{"formula": "sodium tantalate–Ba₀.₅Sr₀.₅Zr₀.₂₅Sn₀.₇₅O₃ heterointerface on a (001) KNbO₃ substrate", "xc": "an ML model of a dielectric-dependent hybrid+SOC", "remark": "this method failed a lab check", "electron barrier from the first layer into the second [eV]": 0.87}
{"formula": "β-(InₓGa₁₋ₓ)₂O₃ (x = 0.25)–β-Al₁.₂₅In₀.₂₅Ga₀.₅O₃ heterointerface on a (010) β-Al₀.₅Ga₁.₅O₃ substrate", "xc": "an ML model of a dielectric-dependent hybrid+SOC", "remark": "this method failed a lab check", "electron barrier from the first layer into the second [eV]": 1.31}
{"formula": "β-(InₓGa₁₋ₓ)₂O₃ (x = 0.25)–β-(AlₓIn₁₋ₓ)₂O₃ (x = 0.75) heterointerface on a (001) β-Al₀.₅Ga₁.₅O₃ substrate", "xc": "an ML model of a dielectric-dependent hybrid+SOC", "remark": "this method failed a lab check", "electron barrier from the first layer into the second [eV]": 1.16}
{"formula": "CaZrₓHf₁₋ₓO₃ (x = 0.5)–BaTiₓGe₁₋ₓO₃ (x = 0.25) heterointerface on a (001) Sr₀.₅Ca₀.₅Zr₀.₇₅Ti₀.₂₅O₃ substrate", "xc": "an ML model of a dielectric-dependent hybrid+SOC", "remark": "this method failed a lab check", "electron barrier from the first layer into the second [eV]": -2.75}
{"formula": "SrₓCa₁₋ₓSnO₃ (x = 0.5)–BaHfₓGe₁₋ₓO₃ (x = 0.75) heterointerface on a (001) La₀.₅Y₀.₅LuO₃ substrate", "xc": "an ML model of a dielectric-dependent hybrid+SOC", "remark": "this method failed a lab check", "electron barrier from the first layer into the second [eV]": 2.01}
{"formula": "β-(InₓGa₁₋ₓ)₂O₃ (x = 0.125)–β-(AlₓIn₁₋ₓ)₂O₃ (x = 0.75) heterointerface on a (001) β-Ga₂O₃ substrate", "xc": "an ML model of a dielectric-dependent hybrid+SOC", "remark": "this method failed a lab check", "electron barrier from the first layer into the second [eV]": 0.95}
{"formula": "lanthanum scandate–strontium hafnate heterointerface on a (001) SrTiO₃ substrate", "xc": "an ML model of a dielectric-dependent hybrid+SOC", "remark": "this method failed a lab check", "electron barrier from the first layer into the second [eV]": -0.43}
{"formula": "lead metastannate–BaₓPb₁₋ₓTiO₃ (x = 0.5) heterointerface on a (001) LaScO₃ substrate", "xc": "an ML model of a dielectric-dependent hybrid+SOC", "remark": "this method failed a lab check", "electron barrier from the first layer into the second [eV]": -0.26}
{"formula": "β-AlGaO₃–β-Al₀.₂₅In₀.₂₅Ga₁.₅O₃ heterointerface on a (010) β-Al₀.₇₅In₀.₅Ga₀.₇₅O₃ substrate", "xc": "an ML model of a dielectric-dependent hybrid+SOC", "remark": "this method failed a lab check", "electron barrier from the first layer into the second [eV]": -1.00}
{"formula": "NaTaₓNb₁₋ₓO₃ (x = 0.25)–barium titanate heterointerface on a (001) La₀.₅Y₀.₅Ga₀.₂₅Sc₀.₇₅O₃ substrate", "xc": "an ML model of a dielectric-dependent hybrid+SOC", "remark": "this method failed a lab check", "electron barrier from the first layer into the second [eV]": 0.12}
{"formula": "LaAlₓSc₁₋ₓO₃ (x = 0.5)–potassium tantalate heterointerface on a (001) SrSnO₃ substrate", "xc": "an ML model of a dielectric-dependent hybrid+SOC", "remark": "this method failed a lab check", "electron barrier from the first layer into the second [eV]": -2.54}
{"formula": "barium titanate–yttrium indium oxide heterointerface on a (001) PbSnO₃ substrate", "xc": "an ML model of a dielectric-dependent hybrid+SOC", "remark": "this method failed a lab check", "electron barrier from the first layer into the second [eV]": 1.40}
{"formula": "CaₓPb₁₋ₓZrO₃ (x = 0.5)–BaₓSr₁₋ₓTiO₃ (x = 0.5) heterointerface on a (001) LaInO₃ substrate", "xc": "an ML model of a dielectric-dependent hybrid+SOC", "remark": "this method failed a lab check", "electron barrier from the first layer into the second [eV]": -1.89}
{"formula": "silver niobate–PbHfₓSn₁₋ₓO₃ (x = 0.75) heterointerface on a (001) AgNbO₃ substrate", "xc": "an ML model of a dielectric-dependent hybrid+SOC", "remark": "this method failed a lab check", "electron barrier from the first layer into the second [eV]": 0.92}
{"formula": "La₀.₅Bi₀.₅Ga₀.₅Y₀.₅O₃–SrₓCa₁₋ₓHfO₃ (x = 0.5) heterointerface on a (001) AgTaO₃ substrate", "xc": "an ML model of a dielectric-dependent hybrid+SOC", "remark": "this method failed a lab check", "electron barrier from the first layer into the second [eV]": 1.36}
{"formula": "LaAlₓIn₁₋ₓO₃ (x = 0.5)–calcium zirconate heterointerface on a (001) BaTiO₃ substrate", "xc": "an ML model of a dielectric-dependent hybrid+SOC", "remark": "this method failed a lab check", "electron barrier from the first layer into the second [eV]": -0.47}